Estimated by a model fitted to DFT

film of Ta2N(0001) (P-31m) on Ge4As2Te7(0001) (R-3m) by estimated r²SCAN+rVV10 (remark: this method failed a lab check: work of separation) → work of separation 2.4 J m-2